orthorhombic PtGeSe (010) with a hexagonal LiNbO2 (0001) overlayer / ML-r²SCAN+rVV10 (remark: this method failed a lab check) / work of interfacial separation 0.88 J/m^2
BrOTi (Pmmn, No. 59) / ML-r²SCAN+U+rVV10 (remark: without LO-TO splitting) / maximum zone-center phonon frequency (no LO-TO splitting) 587 cm-1